Estimated by a model fitted to DFT

ML-r2SCAN run on GaN [P63mc], Pd migration by the interstitial mechanism, wurtzite, charge +1 finished: migration barrier = 0.63 eV